Predictions of a model fitted to DFT (not first-principles results).

NaCaLaH6 [P-6]
functional: ML-r2SCAN meta-GGA
effective mass (holes): 1.71 m_0

Y2InCrO6 [P21/c]
functional: ML-r2SCAN+U
effective mass (holes): 3.4 m_0

CsScSnSe4 [P21]
functional: ML-r2SCAN+rVV10
effective mass (holes): 1.01 m_0

CrSb2O6 [P-3]
functional: ML-r2SCAN+U
effective mass (holes): 6.2 m_0

Rb3RuO5 [Cmcm]
functional: ML-r2SCAN meta-GGA
effective mass (holes): 21.8 m_0

K2Cd3Ge2Se8 [Aea2]
functional: ML-r2SCAN+rVV10
effective mass (holes): 1.13 m_0

Li3AlZnSe4 [P-1]
functional: ML-r2SCAN+rVV10
effective mass (holes): 1.18 m_0

Ba6NaVPbS10 [P21/m]
functional: ML-r2SCAN+rVV10
effective mass (holes): 4.3 m_0

Ce3Pm2Cu3S9 [Cm]
functional: ML-r2SCAN meta-GGA
effective mass (holes): 16.5 m_0

CsLaO2 [R-3m]
functional: ML-r2SCAN meta-GGA
effective mass (holes): 2.26 m_0

C11H10N4O3S2 [Cc]
functional: ML-r2SCAN+rVV10
effective mass (holes): 10.1 m_0

Cs2MgAuAs [P4/nmm]
functional: ML-r2SCAN meta-GGA
effective mass (holes): 1.21 m_0

RbIrO(AsO4) [Pna21]
functional: ML-r2SCAN meta-GGA
effective mass (holes): 2.56 m_0

Ge17H18O3 [P-1]
functional: ML-r2SCAN+rVV10
effective mass (holes): 1.36 m_0

K3CeSc3S8 [R-3m]
functional: ML-r2SCAN+rVV10
effective mass (holes): 1.24 m_0

Li2Y3H6I2Br3 [R3m]
functional: ML-r2SCAN+rVV10
effective mass (holes): 0.78 m_0

SrGeP2 [C2/c]
functional: ML-r2SCAN meta-GGA
effective mass (holes): 1.33 m_0

Ca3Gd2Fe8C12O42 [P-3m1]
functional: ML-r2SCAN+U
effective mass (holes): 5.9 m_0

SrY3SnBiO9 [P2]
functional: ML-r2SCAN meta-GGA
effective mass (holes): 2.55 m_0

KNiCoF6 [P312]
functional: ML-r2SCAN+U
effective mass (holes): 34 m_0

K2RaAm2SnB4O14 [P21/c]
functional: ML-r2SCAN meta-GGA
effective mass (holes): 13.2 m_0

Ca2CeThAs4 [P2/m]
functional: ML-r2SCAN+rVV10
effective mass (holes): 0.92 m_0

C5H7CdCl2NO2 [P21]
functional: ML-r2SCAN+rVV10
effective mass (holes): 4.4 m_0

YPTeS3 [P-1]
functional: ML-r2SCAN+rVV10
effective mass (holes): 1.35 m_0